These calculated values have been blurred a little, so none is exact

| crystal | space group | case | method | remark | result |
|---|---|---|---|---|---|
| polar orthorhombic HfO2 | Pca21, No. 29 | Hf-vacancy-assisted migration of Hf-site In, q = -5 | approximate DFT (r2SCAN) | The guest and the vacancy have formal charges of one sign, so they may repel, and be kept together only by the definition; The r2SCAN search in 96 sites also met a path whose top is at only about 2.2 eV | (0 1 0) in-plane migration barrier 2.39 eV |
| Ge | - | Al-vacancy complex | approximate hybrid DFT (HSE06) | - | association energy for Al_Ge⁻¹ + v_Ge⁻² → (Al_Ge-v_Ge)⁻³ (positive means attraction) 0.36 eV |
| InP | - | defect pair of Mg on the In site and Cd on the In site | approximate hybrid DFT (HSE06) | the host may rearrange around Cd_In–Mg_In(0) | association energy for neutral defects (positive means attraction) -0.01 eV |
| β-Ga2O3 | C2/m | C on O's site next to C on O's site | approximate hybrid DFT (HSE06) | - | association energy for neutral defects (positive means attraction) 2.09 eV |
| 2H-WS2 | P63/mmc | N on S's site next to a vacancy of S | approximate hybrid DFT (HSE06) | N_S–v_S(-2) has its parts in two layers | association energy for N_S⁻¹ + v_S⁻¹ → (N_S-v_S)⁻² (positive means attraction) -0.05 eV |
| cubic Sc2O3 | - | defect pair of Si on the Sc site and N on the O site | approximate hybrid DFT (HSE06) | - | association energy for N_O⁺¹ + Si_Sc⁺¹ → (N_O-Si_Sc)⁺² (positive means attraction) 0.79 eV |
| HfZrO4 | Pc, No. 7 | defect pair of W on the Hf site and Sc on the Hf site, an ordered alloy | approximate hybrid DFT (HSE06) | some electrons of Sc_Hf–W_Hf(-4) may be the host's own; some electrons of Sc_Hf–W_Hf(-5) may be the host's own | (-4/-5) defect level above the top of the valence band 5.3 eV |
| rock salt ZrN | Fm-3m, No. 225 | N-vacancy-assisted migration of N-site P | approximate DFT (r2SCAN) | - | E_mig for 3D diffusion 3.38 eV |
| diamond cubic Si | Fd-3m | Ge on Si's site next to interstitial O | approximate hybrid DFT (HSE06) | - | association energy for Ge_Si⁰ + O_i⁰ → (Ge_Si-O_i)⁰ (positive means attraction) 0.19 eV |
| wurtzite AlN | P63mc | Ca on Al's site next to Si on Al's site | approximate hybrid DFT (HSE06) | - | association energy for Ca_Al⁰ + Si_Al⁺¹ → (Ca_Al-Si_Al)⁺¹ (positive means attraction) 0.34 eV |
| A-type La2O3 | - | defect pair of a missing O atom and Zr on the La site | approximate hybrid DFT (HSE06) | - | association energy for Zr_La⁺¹ + v_O⁺² → (Zr_La-v_O)⁺³ (positive means attraction) 0.59 eV |
| ordered crystalline InGaZnO4 | P2/m, No. 10 | Zr_i diffusion, q = +4 | approximate DFT (r2SCAN) | In r2SCAN a form with the displaced host atom further from the guest, or the host further rearranged, lies up to 0.9 eV below the lowest compact form | migration barrier along [0 1 0] 1.73 eV |